These calculated values have been blurred a little, so none is exact

Within approximate HSE06, the Sc_Ga-V_N complex in wurtzite GaN in P63mc is found to have a 0/-1 level below the conduction band minimum of -0.1 eV.
Within approximate HSE06, Re on Mo's site next to Se on S's site in 2H-MoS2 in P63/mmc is found to have a 0/-1 transition level relative to the CBM (downward) of -0.07 eV.
The Pt_Si-Sb_Si complex in diamond cubic Si in Fd-3m was studied in approximate HSE06 (remark: at or just beyond a band edge in HSE06), where its charge transition level (+2/+1) below the conduction band minimum equals 1.06 eV.
A complex of a V_Si vacancy and a vacant Si site in 4H-SiC in P63mc was studied in approximate HSE06 (remark: v_Si–v_Si(-1) can rearrange into a lower defect; v_Si–v_Si(-2) can rearrange into a lower defect; the host may rearrange around v_Si–v_Si(-1)), where its E_C − ε(-1/-2) equals 0.91 eV.
A vacant B site beside Al in place of one B atom in bulk hexagonal BN was studied in approximate HSE06 (remark: Al_B–v_B(-2) has rearranged away from the named sites), where its -1/-2 thermodynamic level below the CBM equals 2.72 eV.
Within approximate HSE06, the Si_Hf-V_O pair in HfO2 in Pca21 is found to have an energy of the +2/+1 transition below the conduction band bottom of 2.56 eV.
Within approximate HSE06, the Si_Al substitutional defect next to the Hf-on-Al substitution in theta-Al2O3 is found to have a distance of the +2/0 level below the conduction band of 1.75 eV.